Properties predicted by machine learning for real and hypothetical materials (not simulated directly):

| formula | symmetry | case | functional | remark | result |
|---|---|---|---|---|---|
| cubic ordered Ta0.5Nb0.5Zn2 | F-43m | - | ML-DFT (r2SCAN) | - | plasma frequency 3.11 eV |
| cubic ScNi2Sn | Fm-3m | - | ML-DFT (r2SCAN) | - | rigidity modulus 57 GPa |
| tetragonal cadmium tin phosphide(110) | I-42d | - | an ML model of the study of adsorption in HSE06+D4 (starting from r2SCAN+rVV10's structures) | - | O* adsorption energy ΔE_ads (hybrid DFT, HSE06+D4) 0.63 eV |
| amorphous SiO2/HfO2 stack with an oxide layer whose cations are 75% samarium and 25% yttrium | - | - | ML-DFT (r2SCAN) | a learned potential made the glass; this method failed a lab check; the HfO2 is largely crystalline | ΔVt -0.477 V |
| glassy HfO2–La2O3–CaO (67.4 mol% HfO2, 14.3 mol% La2O3, 18.3 mol% CaO) | - | - | ML-r2SCAN with HSE06's shift | a learned potential made the glass; this method failed a lab check | predicted Tauc band gap 5.51 eV |
| orthorhombic SrPtO3 | Pnma | - | ML-r2SCAN+rVV10 | - | valence-band hole effective mass 2.44 mₑ |
| monoclinic C5H8S2(10-2) | P21/c | - | an ML model of the study of adsorption in HSE06+D4 (starting from r2SCAN+rVV10's structures) | - | O* adsorption energy ΔE_ads (hybrid DFT, HSE06+D4) 2.01 eV |
| monoclinic iron(III) niobate | C2/m | 300 K | ML-r2SCAN+U | - | isotope-pure lattice thermal conductivity (LTC) 9.1 W/(m·K) |
| Zr3Nb on amorphous ZrO2 with 4.5 O/nm² between them | - | - | ML-DFT (r2SCAN) | a learned potential made the glass; this method failed a lab check | effective work function (EWF) 3.62 eV |
| YP(100) contact on CaO(100) | - | - | ML-r2SCAN+rVV10 with HSE06 band edges | this method failed a lab check | Schottky barrier height for electrons 2.54 eV |
| rhombohedral LiGeAsTe(0001) | R3m | - | an ML model of the study of adsorption in HSE06 (starting from r2SCAN+rVV10's structures) | - | energy of adsorption of HCOO from the Heyd–Scuseria–Ernzerhof (HSE06) functional -1.24 eV |
| triclinic Mg3TiH8C14Se9 | P-1 | - | ML-r2SCAN+rVV10 | - | average electron effective mass 5.8 mₑ |
| glassy In2O3–Ga2O3–SiO2 (58.1 mol% In2O3, 32.4 mol% Ga2O3, 9.5 mol% SiO2) | - | - | ML-DFT (r2SCAN) | a learned potential made the glass | εs 14.0 |
| orthorhombic Th3Mn3Si4Ge2 | Imma | - | ML-DFT (r2SCAN) | - | predicted VBM–CBM gap 0.00 eV |
| Lu3AuO6 | P-1 | - | ML-DFT (r2SCAN) | - | rigidity modulus 69 GPa |
| Ag2GeMo2S7 | P-3 | - | ML-DFT (r2SCAN) | - | static k value 11.7 |
| glassy Na2O–MgO–In2O3–Bi2O3 (39.5 mol% Na2O, 38.7 mol% MgO, 14.5 mol% In2O3, 7.3 mol% Bi2O3) | - | - | ML-DFT (r2SCAN) | a learned potential made the glass | εs 11.8 |
| rhombohedral Y3Pt4Ge13 | R3c | - | ML-DFT (r2SCAN) | - | E_f -0.52 eV atom⁻¹ |
| crystalline MoBiN2/a-Al2O3 gate stack, with 4.5 interfacial O atoms per nm² | - | - | ML-DFT (r2SCAN) | a learned potential made the glass; this method failed a lab check | effective work function (EWF) 5.07 eV |
| monoclinic RbTiRh5S10 | C2/m | - | ML-DFT (r2SCAN) | - | average electron effective mass 1.65 mₑ |
| tetragonal Ag5CdSe | P4/mmm | - | ML-DFT (r2SCAN) | - | room-temperature resistivity 13.0 μΩ-cm |
| cubic Rb2MgHgF6 | Fm-3m | substitutional sulfur impurity at the fluorine site | ML-r2SCAN with HSE06 band edges | further charges may be stable | acceptor ionization energy (0/1−) 3.33 eV |
| P63/mmc Pm(0001) on P63/mmc MoS2(0001) | - | - | ML-r2SCAN+rVV10 with HSE06 band edges | this method failed a lab check; 4f levels left out | Schottky barrier height for electrons 0.53 eV |
| DyCrO3 | Pnma | - | ML-r2SCAN+rVV10 | - | E_f -3.29 eV atom⁻¹ |
| Pt host with W solute at T = 600 K | - | - | ML-DFT (r2SCAN) | - | ΔG_seg at grain boundaries -0.03 eV |
| orthorhombic LuTi9V4Se14 | Pmn21 | - | ML-DFT (r2SCAN) | - | E_f -1.28 eV atom⁻¹ |
| monoclinic BaYb2Si3O10 | P21/m | - | ML-DFT (r2SCAN) | without LO-TO splitting | maximum zone-center phonon frequency (no LO-TO splitting) 1090 cm-1 |
| cubic Ni20GaGe2B6 | Fm-3m | - | ML-DFT (r2SCAN) | - | predicted VBM–CBM gap 0.00 eV |
| triclinic Na6Mo10O33 | P-1 | - | ML-GW (G0W0@r2SCAN) | - | predicted VBM–CBM gap 4.79 eV |
| tetragonal FeTeSe2O4 | I4 | - | ML-DFT (r2SCAN) | - | predicted VBM–CBM gap 0.51 eV |
| I41md TaAs(103) on I-42d ZnCN2(110) | - | - | ML-r2SCAN+rVV10 with HSE06 band edges | this method failed a lab check | Schottky barrier height for electrons 2.90 eV |
| trigonal Sr3La3Mn2Sn6Te14 | P-3m1 | 300 K | ML-r2SCAN+rVV10 | - | isotope-pure lattice thermal conductivity (LTC) 0.84 W/(m·K) |